Approximate values from a learned model for known or invented materials:

cubic SiC2N4(110) on an orthorhombic Sr2Ge(010) substrate, coincidence cell 2
functional: ML-r²SCAN+rVV10 with HSE06 band edges
valence band step from Sr2Ge to SiC2N4: -3.19 eV